Al2Cu3Ni12Rh (C2/m) by ML-r²SCAN → transport spin polarisation 52 %
Ti6Mn5Ga (C2/m) by ML-r²SCAN → transport spin polarisation 10 %